1. Ca8Ag2Au (space group C2/m): ML-r²SCAN ε2 at 1 eV excluding the intraband (Drude) term 26
2. Te14H13BrF4P2O (space group P-1, triclinic): ML-r2SCAN with spin–orbit coupling k-linear spin-splitting coefficient of the valence band 0.000 eV Å
3. Ca4Hf3Th3S16 (space group Pbam, orthorhombic): ML-r2SCAN+rVV10 and r2SCAN C12 41 GPa
4. Cs2Nb2AuI12Cl3 (space group C2/c): ML-r2SCAN+rVV10 shifted to the HSE06 gap direct-transition absorption onset at α = 10 × 10⁴ cm⁻¹ 1.4 eV
5. La2Er6S9O3 (space group Pm): ML-r²SCAN Fröhlich α (electrons) 2.4
6. Ba2CoP (space group R3m, rhombohedral): ML-r2SCAN+rVV10 ε2 at 1.25 eV excluding the intraband (Drude) term 15
7. SrMg4Si2 (space group P42/mnm, tetragonal): ML-r²SCAN 633 nm reflectance 55 %
8. ScNb5As6 (space group C2/m): ML-r²SCAN magnetization M 0.00 Bohr magnetons per atom